crystal	space group	case	method	remark	result
F12Nb2Sr	No. 1	fluorine vacancy	ML-DD-RSH-CAM	further charges may be stable	(+/0) thermodynamic transition level above the valence band edge 7.89 eV
aluminum (Al)	No. 194	isolated Ir solute atom	ML-r2SCAN	-	enthalpy of dissolution of the solute from its elemental form -2.19 eV
amorphous HfO2-La2O3-Y2O3-Al2O3 (17.4 mol% La2O3, 7.1 mol% Y2O3 and 4.5 mol% Al2O3, balance HfO2)	-	-	ML-r2SCAN+rVV10	a learned potential made the glass	energy of formation ΔEf -3.75 eV per atom
amorphous In2O3-SiO2 (49.6 mol% SiO2, balance In2O3)	-	-	ML-r2SCAN	a learned potential made the glass	static dielectric constant 11.7
Ba3O9W2	No. 194	-	ML-r2SCAN	-	electron effective mass 2.43 m₀
BaLa2	No. 65	(101) surface	ML-r2SCAN	-	work function 2.72 eV
PbTiO3/BiGaO3 on SrTiO3(001)	-	-	an ML model of a dielectric-dependent hybrid + spin-orbit coupling	this method failed a lab check	VBO (PbTiO3 relative to BiGaO3) 0.21 eV
AgVO3·H2O	No. 62	chlorine incorporated on the oxygen sublattice	ML-r2SCAN+rVV10 with HSE06 band edges	further charges may be stable	(+/0) thermodynamic transition level above the valence band edge 1.83 eV
monolayer HfS2 on TiC(100)	-	-	ML-r2SCAN+rVV10	-	unrelaxed W_sep 0.53 J/m2
Sr3Fe9(VO4)8	P-1	-	ML-HSE06	-	estimated band gap 1.57 eV
Ru2Si on ZnO(000-1)	-	-	ML-r2SCAN with HSE06 band edges	this method failed a lab check	Schottky barrier to the conduction band -0.12 eV
Ga3InLa4N8	No. 152	-	ML-HSE06	without LO-TO splitting	top zone-centre optical mode 721 cm-1
amorphous La0.6Sc0.4O1.5–single-layer WS2 interface	-	-	ML-r2SCAN with hybrid band edges	a learned potential made the glass; this method failed a lab check	conduction band discontinuity (La0.6Sc0.4O1.5 minus WS2) 3.34 eV
Rh8Cl7O8F	P1	-	ML-r2SCAN	-	enthalpy of formation -0.88 eV per atom
CuNbPt2	No. 139	-	ML-r2SCAN	-	resistivity ρ at 300 K 21.7 uOhm cm
Sr8Ga16S31	P1	-	ML-HSE06	-	estimated band gap 3.16 eV
BaMgSi	No. 62	neutral silicon vacancy, Si-rich	ML-r2SCAN	-	formation energy 2.07 eV
amorphous La0.67Y0.19Sr0.14O0.73N0.47	-	-	ML-r2SCAN+rVV10	a learned potential made the glass	energy of formation ΔEf -2.61 eV per atom
B2BaBi2O7	No. 155	(01-12) surface	ML-r2SCAN	-	ionization potential (IP) 5.61 eV
face-centered cubic rhodium metal	-	isolated Ge solute atom	ML-r2SCAN	-	enthalpy of dissolution of the solute from its elemental form -0.80 eV
CaInO6SiSn	No. 146	-	ML-DD-RSH-CAM with spin-orbit coupling	-	estimated band gap 3.50 eV
Ga4MnS8	No. 12	-	ML-r2SCAN	-	G-modulus 24.4 GPa
face-centered cubic Pt(111) on a tetragonal Ba2SnO4(001) substrate	-	-	ML-r2SCAN+rVV10 with HSE06 band edges	this method failed a lab check	Schottky barrier to the conduction band 1.88 eV
MnAuP	I-4m2	-	ML-r2SCAN	-	G-modulus 24.3 GPa